Estimated by a model fitted to DFT

monoclinic HfO2, W_Hf-C_i complex
functional: estimated HSE06
reaction energy gain for W_Hf(+1) + C_i(0) → W_Hf–C_i(+1): 1.17 eV

4H-SiC, complex of N replacing a C atom and substitutional Se on the Si sublattice
functional: surrogate HSE06
fixed-charge binding energy (q = +1): 1.19 eV

α-quartz SiO2, B on Si's site next to I on O's site
functional: estimated HSE06
binding energy (positive if they attract) (B_Si(0) + I_O(+1) → B_Si–I_O(+1)): 2.84 eV

wurtzite ZnO (space group P63mc), complex of beryllium substituting for zinc and a vacant zinc site
functional: ML-predicted HSE06
E_B (neutral): 0.49 eV

bixbyite In2O3, S in place of one O atom next to Te on the O site
functional: estimated HSE06
fixed-charge binding energy (q = +2): 0.79 eV

HfZrO4 (space group Pc), Ge on Zr's site next to interstitial O, an ordered alloy
functional: surrogate HSE06
stabilization energy of the pair in Ge_Zr(0) + O_i(+2) → Ge_Zr–O_i(+2): 0.7 eV

silicon, Fe interstitial adjacent to an interstitial Fe atom
functional: ML-predicted HSE06
reaction energy gain for Fe_i(+1) + Fe_i(+1) → Fe_i–Fe_i(+2): 0 eV

alpha-Al2O3, complex of interstitial Mn and interstitial Mn
functional: surrogate HSE06
charge-conserving binding energy for Mn_i(+2) + Mn_i(+2) → Mn_i–Mn_i(+4): -0.76 eV

baddeleyite (ZrO2), F at a site normally held by O in the first coordination shell of In on the Zr sublattice
functional: estimated HSE06
binding energy (positive if they attract) (F_O(+1) + In_Zr(0) → F_O–In_Zr(+1)): 0.23 eV

wurtzite GaN (space group P63mc), O on N's site next to interstitial K
functional: ML-HSE06
neutral complex dissociation energy: -0.16 eV

wurtzite AlN, Lu on Al's site next to O on N's site
functional: ML-estimated HSE06
binding energy (positive if they attract) (between neutral defects): 0.89 eV